Approximate values from a learned model for known or invented materials (not calculations).

formula, symmetry, system, method, remark, result
amorphous Se58Sc29Al13 oxide, -, -, ML-r2SCAN, a learned potential made the glass, predicted gap with tail states 3.4 eV
K₂SiSe₃, C2/m, -, ML-GW (G₀W₀@r²SCAN), -, predicted band gap 4.2 eV
hexagonal ZnS(0001)B [4H polytype]/cubic ZnS(111)A interface, -, -, ML-r²SCAN+rVV10 with HSE06 band edges, -, valence offset (film less substrate) 0.0 eV
Hg0.375Zn0.625S/Si0.9375Sn0.0625 on InP(110), -, -, ML-HSE06 with spin–orbit coupling, this method failed a lab check, hole barrier from the first layer into the second -1.0 eV
In0.3125Ga0.6875As0.1875Sb0.8125/In0.3125Al0.5625Ga0.125Sb on GaSb(001), -, -, ML-HSE06 with spin–orbit coupling, this method failed a lab check, electron barrier from the first layer into the second 0.7 eV
TlSbO₄, Cmm2, -, ML-HSE06, -, formation energy -1.0 eV/atom
W(Cd) alloy at 450 K, -, -, ML-r2SCAN, -, free energy of segregation to grain boundaries -1.5 eV
MgSb₄Te₇, P-3m1, "magnesium interstitial (Mgᵢ), under the most favorable growth conditions for the defect", ML-r²SCAN+rVV10 with HSE06 band edges, further charges may be stable, formation energy with Fermi level in mid gap 1.4 eV
"In₀.₅Ga₀.₅P/Al₀.₀₆₂₅Ga₀.₉₃₇₅As heterostructure, pseudomorphic on GaAs(001)", -, -, ML-HSE06 with spin–orbit coupling, this method failed a lab check, hole barrier from the first layer into the second -0.4 eV
intermetallic TiAg(10-10) surface, P6₃/mmc, -, an ML model of the study of adsorption in HSE06 (starting from r²SCAN's structures), -, adsorption energy of CO by HSE06 -2.5 eV
Ge₃₁As₁₂, R32, -, ML-r2SCAN, -, electronic permittivity by r2SCAN 16
SrBi2, Fd-3m, (311) surface, ML-r2SCAN, -, surface energy 0.4 J/m2